Surrogate-model predictions

ML-estimated r2SCAN+rVV10 gives Ca(111)/CaSnO$_3$(001) (remark: this method failed a lab check: a work of adhesion's change between two substrates) an ideal work of separation (W$_{sep}$) of 3.2 J/m².